Calculated results with some random noise added

zircon-type ZrSiO4, interstitial Mo diffusion, q = +6 by approximate HSE06 -> barrier to migration in the [0 0 1] direction 0.92 eV
Y3Al5O12 in Ia-3d, Ru migration by the interstitial mechanism, garnet, charge +1, unpaired electrons: 1 by approximate r²SCAN -> barrier to migration in the [1 1 1] direction 1.7 eV
ordered zinc-blende Si0.5Ge0.5, interstitial La diffusion, q = +3 by approximate r²SCAN (remark: In r2SCAN, at the highest saddle, a mostly empty level lies below the host's valence edge, so the defect may not quite hold this charge there; At the highest saddle the closed shell isn't the lowest electronic state) -> three-dimensional migration energy 0.59 eV
monoclinic HfO2, diffusion of Hf-site Ta via Hf vacancies, q = -3 by approximate r²SCAN -> barrier to migration in the [0 0 1] direction 3.27 eV
fluorite-type CaF2, interstitial Ni diffusion, q = +2, unpaired electrons: 2 by approximate r²SCAN -> three-dimensional migration energy 1.93 eV
tetragonal SrTiO3, diffusion of O-site C via O vacancies, q = 0 by approximate r²SCAN -> three-dimensional migration energy 2.17 eV
diamond-cubic Si, interstitial C diffusion, q = 0 by approximate HSE06 -> three-dimensional migration energy 0.81 eV
zinc-blende GaP, diffusion of P-site Se via P vacancies, q = -2 by approximate r²SCAN -> three-dimensional migration energy 2.64 eV
fcc Al, diffusion of Al-site Nb via Al vacancies by approximate r²SCAN -> three-dimensional migration energy 2.66 eV
La2O3 in P-3m1, Si migration by the interstitial mechanism, hexagonal, charge 0 by approximate HSE06 -> energy barrier for migration within the (0 0 1) plane 1.35 eV
3C-SiC, diffusion of Si-site As via Si vacancies, q = +1 by approximate HSE06 (remark: In r2SCAN the search met a form with two or more host atoms on other elements' sites, 2.7 eV under the path's top; The program warned of excitonic_instability at the lowest form or on the highest hop, so an electronic state may not be the lowest; At the highest saddle the closed shell isn't the lowest electronic state; If the spin changes on the way, to 2 unpaired electrons, the barrier in r2SCAN could be as low as 5.59 eV; If the spin changes on the way, to 2 unpaired electrons, the barrier in HSE06 could be as low as 6.25 eV) -> three-dimensional migration energy 6.6 eV
diamond-cubic C, interstitial Ge diffusion, q = +2 by approximate HSE06 -> three-dimensional migration energy 4.61 eV
CdTe in F-43m, B migration by the interstitial mechanism, zinc-blende, charge +3 by approximate r²SCAN -> three-dimensional migration energy 0.82 eV
zinc-blende BN, diffusion of N-site P via N vacancies, q = +1 by approximate r²SCAN -> three-dimensional migration energy 7.61 eV
corundum Al2O3, interstitial vanadium diffusion, q = +2, unpaired electrons: 3 by approximate r²SCAN -> barrier to migration in the [0 0 1] direction 3.09 eV
zinc-blende AlAs, interstitial N diffusion, q = -1 by approximate HSE06 -> three-dimensional migration energy 1.54 eV
cuprite Cu2O, interstitial Fe diffusion, q = +1, unpaired electrons: 3 by approximate r²SCAN (remark: The search reached its limit of time before it had tried every likely hop, so a lower path is likelier than usual; The lowest form's or the saddle's largest moves, in the smaller cell and then in HSE06, add up to over 0.8 Å, so HSE06's value is less sure) -> three-dimensional migration energy 1.02 eV
anatase TiO2, interstitial Zn diffusion, q = +2 by approximate HSE06 -> three-dimensional migration energy 0.51 eV
wurtzite GaN, interstitial W diffusion, q = +2, unpaired electrons: 2 by approximate r²SCAN -> energy barrier for migration within the (0 0 1) plane 1.79 eV
bulk 2H-WSe2, interstitial Br diffusion, q = -1 by approximate r²SCAN (remark: r2SCAN's barrier changed by -0.36 eV from the smaller supercell to the larger, so it may not be converged in the cell's size) -> energy barrier for migration within the (0 0 1) plane 1.65 eV
GeO2 in P3121, N migration by the vacancy mechanism, α-quartz, on O's site, paired with a vacancy of O, charge -1 by approximate r²SCAN (remark: At the highest saddle the closed shell isn't the lowest electronic state) -> three-dimensional migration energy 3.37 eV
LaAlO3 in R-3c, As migration by the interstitial mechanism, rhombohedral, charge -1 by approximate r²SCAN (remark: r2SCAN's barrier changed by -0.35 eV from the smaller supercell to the larger, so it may not be converged in the cell's size) -> three-dimensional migration energy 1.06 eV
zinc-blende GaAs, interstitial Mg diffusion, q = +2 by approximate r²SCAN -> three-dimensional migration energy 0.55 eV
tetragonal SnO, interstitial Hf diffusion, q = +2 by approximate HSE06 (remark: r2SCAN's barrier changed by +0.37 eV from the smaller supercell to the larger, so it may not be converged in the cell's size; In r2SCAN a form with the displaced host atom further from the guest, or the host further rearranged, lies up to 0.5 eV below the lowest compact form) -> energy barrier for migration within the (0 0 1) plane 2.24 eV
BeO in P63mc, Co migration by the interstitial mechanism, wurtzite, charge +1, unpaired electrons: 2 by approximate r²SCAN -> energy barrier for migration within the (0 0 1) plane 0.91 eV
zinc-blende BAs, interstitial N diffusion, q = +1 by approximate r²SCAN -> three-dimensional migration energy 1.68 eV
ZrN in Fm-3m, O migration by the interstitial mechanism, rock-salt by approximate r²SCAN -> three-dimensional migration energy 1.95 eV
orthorhombic YF3, interstitial P diffusion, q = +5 by approximate r²SCAN (remark: 1 of the search's elastic bands or relaxations gave no result, which could hide a lower path) -> barrier to migration in the [0 1 0] direction 2.37 eV
zinc-blende ZnS, interstitial Al diffusion, q = +1 by approximate r²SCAN -> three-dimensional migration energy 1.33 eV
wurtzite AlN, interstitial Ge diffusion, q = +4 by approximate r²SCAN (remark: In r2SCAN a form with the displaced host atom further from the guest, or the host further rearranged, lies up to 0.5 eV below the lowest compact form) -> energy barrier for migration within the (0 0 1) plane 2.51 eV
ordered crystalline InGaZnO4, interstitial Mn diffusion, q = +2, unpaired electrons: 5 by approximate r²SCAN (remark: In r2SCAN a form with the displaced host atom further from the guest, or the host further rearranged, lies up to 0.4 eV below the lowest compact form) -> barrier to migration in the [0 1 0] direction 1 eV
SnO2 in P42/mnm, As migration by the interstitial mechanism, rutile, charge +5 by approximate r²SCAN -> barrier to migration in the [0 0 1] direction 1.09 eV